Machine-learning estimates, not calculations

When tellurium at an oxygen site paired with an extra, interstitial nitrogen atom in alpha-quartz SiO2 (space group P3221) is calculated with estimated HSE06 (remark: shallow levels aren't counted), the transition level below conduction band (+2/+1) is 6.76 eV.